Estimated by a model fitted to DFT

According to ML-r2SCAN+rVV10, Pbcn V2C (010) on top of I-42d CuInS2 (101) (remark: this method failed a lab check: work of separation) has a work of separation per unit area of 2.66 J m-2.
According to ML-r2SCAN+rVV10, I41md NbAs (001) on top of Pm-3m ScPt (110) has a work of separation per unit area of 3.33 J m-2.
According to ML-r2SCAN+rVV10, P63/mmc WSe2 (0001) on top of P4/nmm NdSF (001) has a work of separation per unit area of 0.3 J m-2.
At the ML-r2SCAN+rVV10 level, Pnma LaYO3 (001) on top of P21/c SrBiO3 (010) shows a work of separation per unit area of 2.11 J m-2.
According to ML-r2SCAN+rVV10, P63mc MoN(10-10) on Pnnm OsP2(101) (remark: this method failed a lab check: work of separation) has a work of separation per unit area of 3.24 J m-2.
According to ML-r2SCAN+rVV10, Fm-3m Ni (110) on top of Fm-3m Rh (111) has a work of separation per unit area of 4.2 J m-2.
At the ML-r2SCAN+rVV10 level, Fd-3m YNi2(100) on R-3m PdCoO2(01-15) shows a work of separation per unit area of 3.64 J m-2.
At the ML-r2SCAN+rVV10 level, Pm-3m ThTe (110) on top of P-3m1 Sb2Te (0001) shows a work of separation per unit area of 1.21 J m-2.
At the ML-r2SCAN+rVV10 level, R-3m RbSmO2 (10-14) on top of F-43m SiC (110) shows a work of separation per unit area of 1.25 J m-2.
At the ML-r2SCAN+rVV10 level, P4/nmm LaCuOS(001) on P42/nmc HfO2(001) shows a work of separation per unit area of 0.82 J m-2.
According to ML-r2SCAN+rVV10, Fm-3m Fe3Al (100) on top of Pnma CsPbBr3 (010) (remark: this method failed a lab check: work of separation) has a work of separation per unit area of 1.12 J m-2.
At the ML-r2SCAN+rVV10 level, Pm-3m YMg (100) on top of C2/m Ni3Sn4 (001) shows a work of separation per unit area of 2.54 J m-2.
According to ML-r2SCAN+rVV10, Fm-3m GdSb (100) on top of Pm-3m TlCl (100) (remark: this method failed a lab check: work of separation) has a work of separation per unit area of 0.62 J m-2.
At the ML-r2SCAN+rVV10 level, Im-3m Nb (100) on top of Fm-3m Mg2Si (110) (remark: this method failed a lab check: work of separation) shows a work of separation per unit area of 2.55 J m-2.
At the ML-r2SCAN+rVV10 level, P4/nmm HfSiS (001) on top of Pm-3m Fe4N (100) shows a work of separation per unit area of 2.03 J m-2.
At the ML-r2SCAN+rVV10 level, I4/mcm CuAl2 (211) on top of Pm-3m HoTl (100) shows a work of separation per unit area of 2.71 J m-2.
According to ML-r2SCAN+rVV10, I4/m Ga2Te5 (121) on top of I4/mmm Rb2HgO2 (001) has a work of separation per unit area of 0.28 J m-2.
At the ML-r2SCAN+rVV10 level, P4/mmm FePt (001) on top of Fm-3m HfN (100) shows a work of separation per unit area of 2.84 J m-2.
At the ML-r2SCAN+rVV10 level, P63/mcm Y5Si3 (10-10) on top of P6/mmm TaB2 (10-11) shows a work of separation per unit area of 3.23 J m-2.
At the ML-r2SCAN+rVV10 level, Pnma Cr3C2 (001) on top of Amm2 BaTiO3 (100) (remark: this method failed a lab check: work of separation) shows a work of separation per unit area of 3.38 J m-2.
At the ML-r2SCAN+rVV10 level, R-3m CdCN2 (11-20) on top of Pbcn MgTe2O5 (010) shows a work of separation per unit area of 0.87 J m-2.
According to ML-r2SCAN+rVV10, Pm-3m LaPd3 (100) on top of Fm-3m Cu (110) has a work of separation per unit area of 3.46 J m-2.
According to ML-r2SCAN+rVV10, Fm-3m Co (110) on top of Pnnm PtGe2 (010) has a work of separation per unit area of 3.04 J m-2.
According to ML-r2SCAN+rVV10, P-3m1 Nd2O2S (0001) on top of Fm-3m Li2S (111) has a work of separation per unit area of 1.26 J m-2.
At the ML-r2SCAN+rVV10 level, Cmmm Nb5B6 (010) on top of Pa-3 ZnSe2 (100) (remark: this method failed a lab check: work of separation) shows a work of separation per unit area of 3.5 J m-2.
According to ML-r2SCAN+rVV10, Imma BaAg2 (112) on top of Fm-3m NiSi2 (110) has a work of separation per unit area of 1.68 J m-2.
At the ML-r2SCAN+rVV10 level, P21/m Ir4Si5 (100) on top of F-43m NbRuSb (110) (remark: this method failed a lab check: work of separation) shows a work of separation per unit area of 2.82 J m-2.
At the ML-r2SCAN+rVV10 level, P4/nmm HfSiS (001) on top of Pnma SrZrO3 (010) (remark: this method failed a lab check: work of separation) shows a work of separation per unit area of 0.79 J m-2.
According to ML-r2SCAN+rVV10, Fm-3m TiC (100) on top of I4/mmm Sr2TiO4 (001) (remark: this method failed a lab check: work of separation) has a work of separation per unit area of 0.77 J m-2.
According to ML-r2SCAN+rVV10, R-3m RbTbS2(10-14) on R-3m RbTmO2(10-14) has a work of separation per unit area of 0.68 J m-2.
According to ML-r2SCAN+rVV10, I4/mmm Ba2ZnN2 (101) on top of P42/mnm ZnF2 (110) has a work of separation per unit area of 0.69 J m-2.
According to ML-r2SCAN+rVV10, Im-3m Nb (111) on top of Pm-3m LuPd (111) has a work of separation per unit area of 3.78 J m-2.